Surrogate-model predictions for possibly hypothetical materials:

When amorphous Sb21Al13Se66 is calculated with ML-r2SCAN+rVV10 (remark: a learned potential made the glass), the formation energy is -0.35 eV atom⁻¹. We ran ML-r2SCAN+rVV10 on a-ZnO–In2O3 (76.5 mol% ZnO, 23.5 mol% In2O3) (remark: a learned potential made the glass) and found that its formation energy is -1.63 eV atom⁻¹. We ran ML-r2SCAN+rVV10 on a-Sn29In11Ge60 (at.%) (remark: a learned potential made the glass) and found that its formation energy is 0.16 eV atom⁻¹. We ran ML-r2SCAN+rVV10 on a-(HfO2)0.608(Al2O3)0.129(ZrO2)0.222(Sc2O3)0.041 (remark: a learned potential made the glass) and found that its formation energy is -3.62 eV atom⁻¹. We ran ML-r2SCAN+rVV10 on a-Sb5Se47S48 (at.%) (remark: a learned potential made the glass) and found that its formation energy is 0.10 eV atom⁻¹. When amorphous Si11As23Se44Te22 is calculated with ML-r2SCAN+rVV10 (remark: a learned potential made the glass), the formation energy is -0.09 eV atom⁻¹. We ran ML-r2SCAN+rVV10 on amorphous Si54Zr39Fe7 oxynitride with 24% N (remark: a learned potential made the glass) and found that its formation energy is -2.67 eV atom⁻¹. When a-(B2O3)0.29(ZnO)0.4(SiO2)0.31 is calculated with ML-r2SCAN+rVV10 (remark: a learned potential made the glass), the formation energy is -2.40 eV atom⁻¹. We ran ML-r2SCAN+rVV10 on a-Ge50Sb12Te38 (at.%) (remark: a learned potential made the glass) and found that its formation energy is 0.09 eV atom⁻¹. We ran ML-r2SCAN+rVV10 on a-Ge42Si39Te19 (at.%) (remark: a learned potential made the glass) and found that its formation energy is 0.15 eV atom⁻¹. We ran ML-DFT-r2SCAN on Fe73Co9P18 metallic glass (at.%) (remark: a learned potential made the glass) and found that its formation energy is -0.09 eV atom⁻¹. When a-Zr0.58La0.42O0.768N0.681 is calculated with ML-r2SCAN+rVV10 (remark: a learned potential made the glass), the formation energy is -2.70 eV atom⁻¹. When a-Y24Ge44Te32 (at.%) is calculated with ML-r2SCAN+rVV10 (remark: a learned potential made the glass), the formation energy is -0.49 eV atom⁻¹. We ran ML-r2SCAN+rVV10 on a-Mo55F45 (at.%, ρ = 1.872 g/cm³) (remark: a learned potential made the glass) and found that its formation energy is -1.00 eV atom⁻¹. When a-Si0.47Ca0.42Y0.11O0.654N0.58 is calculated with ML-r2SCAN+rVV10 (remark: a learned potential made the glass), the formation energy is -2.37 eV atom⁻¹. We ran ML-r2SCAN+rVV10 on a-(TiO2)0.883(Nb2O5)0.117 (remark: a learned potential made the glass) and found that its formation energy is -3.19 eV atom⁻¹. When a-Si48C34N18 (ρ = 2.248 g/cm³) is calculated with ML-r2SCAN+rVV10 (remark: a learned potential made the glass), the formation energy is -0.01 eV atom⁻¹. When a-(TeO2)0.851(Ta2O5)0.149 is calculated with ML-r2SCAN+rVV10 (remark: a learned potential made the glass), the formation energy is -1.65 eV atom⁻¹. We ran ML-r2SCAN+rVV10 on a-(In2O3)0.325(Ga2O3)0.301(TiO2)0.374 (remark: a learned potential made the glass) and found that its formation energy is -2.24 eV atom⁻¹. When a-Ni57Si40P3 (at.%) is calculated with ML-DFT-r2SCAN (remark: a learned potential made the glass), the formation energy is -0.37 eV atom⁻¹. When a-Ge11Te15S74 (at.%) is calculated with ML-r2SCAN+rVV10 (remark: a learned potential made the glass), the formation energy is 0.00 eV atom⁻¹. We ran ML-r2SCAN+rVV10 on amorphous Sn72Zr22Zn6 oxide (remark: a learned potential made the glass) and found that its formation energy is -2.15 eV atom⁻¹. When amorphous Ga4Se74S22 is calculated with ML-r2SCAN+rVV10 (remark: a learned potential made the glass), the formation energy is 0.05 eV atom⁻¹. When Co58W10B32 metallic glass (at.%) is calculated with ML-DFT-r2SCAN (remark: a learned potential made the glass), the formation energy is 0.00 eV atom⁻¹.